Values estimated by a neural network for materials that may not exist (not simulated directly).

compound	functional	remark	W_sep [J m⁻²]
CuAu(101) on Zr-ended CaZrO3(010) (orthorhombic perovskite structure)	ML-r2SCAN+rVV10	this method failed a lab check	1.13
Al3Sc(111)/Ni2Si(210) (Co2Si type)	ML-r2SCAN+rVV10	this method failed a lab check	3.11
Cu3Au(111) on HfO2(001) (baddeleyite structure)	ML-r2SCAN+rVV10	this method failed a lab check	1.02
Mg(0001)/V-terminated V2AlC(0001) (211 MAX type)	ML-r2SCAN+rVV10	this method failed a lab check	2.76